Properties predicted by machine learning for real and hypothetical materials (not first-principles results).

Compound & Space group & Method & Electron band mass [m_e] \\
\hline
CuInZrTe$_{2}$S & Cmcm & ML-HSE06 with spin-orbit coupling where it matters, over all directions & 0.39 \\